Note: every value here is a machine-learned estimate of the named method's result; none was calculated or measured. Some random noise has been added.

In the case of an overlayer of RuAl(110) on β-YF3-type YF3(111) with 6.7 atoms/nm² of B at the buried interface (remark: this method failed a lab check: a work of adhesion's change between two substrates), the work of separation (relaxed, with the impurity staying on whichever surface gives the lower energy) from ML-estimated r2SCAN+rVV10 is 0.7 J/m².
ML-estimated r2SCAN puts the relaxed work of separation for the Ag(001)/delafossite-type PdCoO2(01-12) boundary decorated with 8.1 atoms/nm² of Ti (remark: not checked against measurements) at about 0.32 J/m².
At the ML-estimated HSE06 level, the pair binding energy (energy of the isolated neutral defects minus that of the neutral pair) for the 1NN complex of an extra Li atom between lattice sites with substitutional Te in Ge is -0.1 eV.
If you need the neutral-state binding energy for a single Se atom replacing O paired with the H_i defect at nearest-neighbour distance in monoclinic HfO2, ML-estimated HSE06 gives -0.2 eV.
The relaxed separation energy per unit area obtained with ML-estimated r2SCAN for a layer of Co(0001) on a substrate of LaScO3(100) (orthorhombic perovskite structure) with 4.4 atoms/nm² of P sandwiched between them (remark: not checked against measurements) is 0.74 J/m2.
Here the binding energy (separated minus paired, all defects neutral) for substitutional P on the Si site directly beside Fe at a site normally held by Si in SiGe is given by ML-estimated HSE06 as about 1.7 eV.
Going by ML-estimated r2SCAN, the interfacial segregation energy for P on a host lattice site placed at the ScZn12-on-Si(111) interface (remark: an idealized interface) should be -0.5 eV.
